Note: every value here is a machine-learned estimate of the named method's result; none was calculated or measured. Some random noise has been added.

The short answer is that the ML-estimated r2SCAN meta-GGA segregation energy per atom (most stable interface position minus a position inside the semiconductor) for the Ni_i defect at the interface of Ga on Si(111) (remark: an idealized interface) is about -1.2 eV.
ML-estimated r²SCAN+rVV10 predicts the relaxed work of separation for Cu(001) deposited over 2/3 ML of carbon on SnO2(110) (remark: this method failed a lab check: a work of adhesion's change between two substrates) to be 0.2 J/m².
Turning to a defect pair of O substituting for N and the Pd interstitial (O_N–Pdᵢ) in wurtzite gallium nitride (P6₃mc), the ML-estimated HSE06 hybrid DFT binding energy (positive if they attract) (between neutral defects) amounts to 1.7 eV.
We report the ML-estimated r2SCAN meta-GGA relaxed work of separation (cost per unit area of detaching the film, with the impurity on the more favourable face) for LiF(110) covered first with oxygen at a dose of 5.2e14 cm^-2 and then with Ni(001) (remark: not checked against measurements) as 0.34 J/m².
For Ag on Si's site next to interstitial B in zinc-blende SiGe (F-43m, an ordered alloy), ML-estimated HSE06 hybrid DFT gives the binding energy Eb (neutral pair from neutral constituents, energy released on pairing) as 2.86 eV.
Estimated interfacial work of separation (both surfaces relaxed, impurity retained by the one that binds it more strongly) for In(101) on tetragonal zirconia-type ZrO2(101) with oxygen at 1/4 monolayer coverage where the two meet (remark: this method failed a lab check: a work of adhesion's change between two substrates) (ML-estimated r²SCAN+rVV10): 1.22 J/m².
The ML-estimated HSE06 hybrid DFT value of the pairing energy for neutral pair from neutral constituents (> 0 is attractive) for a vanadium dopant on a Si site neighboring a Nb interstitial in zinc-blende SiGe (an ordered alloy) is 1.7 eV.
In this work, the solute segregation energy (energy with the dopant at its preferred interface site less that with it in the semiconductor) for one oxygen atom in an interstitial position at the plane of contact between ScRh3 (relaxed from COD 2310176) and Si(100) (remark: an idealized interface) at the ML-estimated r2SCAN meta-GGA level is about -1.3 eV.
